monoclinic W26S53 (space group Pm), S-on-W antisite (S_W) by ML-r2SCAN+rVV10 with HSE06 band edges (remark: further charges may be stable) -> (+1/0) level relative to the valence band maximum 0.1 eV
tetragonal La2BeC2 (space group I4/mmm) by ML-r2SCAN+rVV10 -> estimated band-gap energy 0.0 eV
F-43m CuI(110)/Pnma ScGaO3(100) stack, lattice match 2 by ML-r2SCAN+rVV10 with HSE06 band edges -> valence band offset ΔE_v (positive if lower in the substrate) 3.1 eV
monoclinic Zr3WGaOsSi3 (1 0 -5) (space group Pm) by ML-r2SCAN -> surface formation energy 2.1 J/m2
rhombohedral In5Pt4Au (space group R-3m) by ML-r2SCAN -> estimated band-gap energy 0.0 eV
FrBe4CuMoO4F7 (space group R-3m) by ML-r2SCAN+U -> estimated band-gap energy 1.1 eV
tetragonal RbNbTe4 (space group P4/nbm) by ML-r2SCAN+rVV10 -> E_form -0.6 eV per atom
amorphous Si27Ba6.4Ge2.1O64.5 by ML-r2SCAN with HSE06's shift (remark: a learned potential made the glass; this method failed a lab check) -> estimated Tauc gap energy E_T 6.1 eV
orthorhombic Y4BeN2 (space group Cmcm), neutral N-site vacancy (V_N), N-rich by ML-r2SCAN -> formation energy 4.1 eV
monoclinic La4Al2O9 (space group P21/c), Fe atom occupying an Al lattice site (Fe_Al) by ML-HSE06 (remark: further charges may be stable) -> acceptor ionization energy (0/-1) 3.8 eV
rhombohedral Li8MnO6 (space group R-3) by ML-HSE06 -> optical permittivity ε_opt 3.5
tetragonal Ti2AgSb3 (1 1 2) (space group P-4m2) by ML-PBEsol -> surface formation energy 0.9 J/m2
trigonal Lu5Cr15Sn8Se8 (space group P3m1) by ML-r2SCAN -> unscreened plasma frequency 1.7 eV
monolayer GeS on In(001) by ML-r2SCAN+rVV10 with HSE06 band edges (remark: this method failed a lab check) -> n-SBH 0.8 eV
trigonal Si8Ni4H4N8O7 (space group P321) by ML-r2SCAN+rVV10 -> effective hole mass 4 mₑ
Na8Gd2CoH17 (space group Cc) by ML-HSE06 -> optical permittivity ε_opt 3.2
ScSe (space group P63/mmc) by ML-r2SCAN -> average linear thermal expansion coefficient at 300 K 13 ×10⁻⁶ K⁻¹
cubic elemental ruthenium (space group I-43m), dilute-limit Nb incorporation by ML-r2SCAN -> dissolution energy from the elemental solute -0.8 eV
tetragonal Cu4PbO5 (space group I4) by ML-HSE06 -> estimated band-gap energy 2.5 eV
cubic AuRh3 (2 1 1) (space group Pm-3m) by ML-r2SCAN -> work function 4.9 eV
trigonal Dy3In2O7 (space group P3) by ML-r2SCAN+rVV10 -> B_0 142 GPa
tetragonal Al32Sn16Te15S (space group P-4) by ML-HSEsol -> E_form -0.2 eV per atom
orthorhombic La2AuAl3 (space group Pmm2) by ML-r2SCAN -> B_0 68 GPa
MoO3 (space group P21/c) by ML-r2SCAN -> ε(0) 43
NaZn8Ag3F20 (space group R3) by ML-r2SCAN -> B_0 91 GPa
P-4m2 InGaSb2(001) [zincblende (100)] on R-3m Th3N4(0001) by ML-r2SCAN+rVV10 (remark: this method failed a lab check) -> ideal work of separation 0.8 J/m2
monolayer h-BN on Ti2CCl2 by ML-r2SCAN+rVV10 -> unrelaxed work of separation W_sep 0.3 J/m2
BiAuHfTe4 (space group P63mc) by ML-r2SCAN -> E_form -0.5 eV per atom
amorphous Ta–Ti–Zn–O (15.3 at.% Ta, 13.4 at.% Ti, 3.2 at.% Zn and 68.2 at.% O) by ML-r2SCAN+rVV10 (remark: a learned potential made the glass) -> formation energy per atom (E_form) -3.0 eV per atom
monoclinic KAgBeCl4 (space group P21/m) by ML-r2SCAN+rVV10 -> effective hole mass 2.6 mₑ
ZrTi2 (space group P6/mmm), (11-23) surface by ML-r2SCAN -> work function 3.5 eV
orthorhombic AgBiSb2 (space group Cmm2) by ML-HSE06 -> estimated band-gap energy 0.0 eV